Machine-learning estimates, not calculations

When calcium monophosphide (10-10) [P-62m] on AlInP2(100) [P-4m2] [zincblende (110)] is calculated with surrogate r2SCAN+rVV10, the work of separation is 1.2 J/m².

When tungsten disilicide (001) [I4/mmm] on tin telluride (110) [Fm-3m] is calculated with surrogate r2SCAN+rVV10 (remark: this method failed a lab check: work of separation), the work of separation is 1.29 J/m².

We ran surrogate r2SCAN+rVV10 on aluminum diboride (10-11) [P6/mmm] on copper(110) [Fm-3m] and found that its work of separation is 2.83 J/m².

When Fm-3m Au(111) on Pnma SrH2(100) is calculated with surrogate r2SCAN+rVV10 (remark: this method failed a lab check: work of separation), the work of separation is 1.29 J/m².